At the ML-r2SCAN+rVV10 level, the VP(10-10)/Fe3Al2Si4(001) interface (remark: this method failed a lab check) shows an ideal work of separation of 2.88 J/m^2.
At the ML-r2SCAN+rVV10 level, Rb2Ga2Bi2TeSe5 in R3m (remark: without LO-TO splitting) shows a highest optical phonon frequency at Γ of 246 cm-1.
According to ML-r2SCAN with HSE06 band edges, a Ca atom occupying a Sc lattice site in ordered Sc0.25Al0.75N in Cm (growth conditions most conducive to defect formation) (remark: further charges may be stable) has a midgap formation energy of 1.75 eV.
According to ML-r2SCAN+rVV10, Si-Y-O-N glass (cation ratio Si:Y = 81:19, N/(N+O) = 0.25) (remark: a learned potential made the glass) has a Young's modulus (Y) of 107 GPa.
According to ML-r2SCAN+rVV10, amorphous Zr51Si42O7 oxide (remark: a learned potential made the glass) has a Young's modulus (Y) of 93 GPa.
According to ML-r2SCAN, NaNH2SO3 in P21/c has a hole effective mass of 17.5 m₀.
According to ML-r2SCAN+U, Ti2Ag3LiO6 in Fd-3m has a shear modulus of elasticity of 34.2 GPa.
According to ML-r2SCAN+rVV10, the Gd3NbO7(010)/CuGaS2(101) interface (remark: this method failed a lab check) has an ideal work of separation of 1.13 J/m^2.
At the ML-r2SCAN+rVV10 level, WTa3Te2Se6 in Imm2 shows an ω_p of 1.62 eV.
At the ML-r2SCAN+rVV10 with HSE06 band edges level, an Al atom occupying a Ti lattice site in Ti3Pb2O8 in C2/m (remark: further charges may be stable) shows an ε(0/-) − E_v of 0.20 eV.
According to ML-r2SCAN+rVV10, InHg2CuSe4 in I-42m has a bulk modulus B_0 of 58 GPa.
According to ML-r2SCAN+U, Ni8NbP3O18 in Pbca (temp. 300 K) has a κ_L (isotopically pure) of 4.8 W/m·K.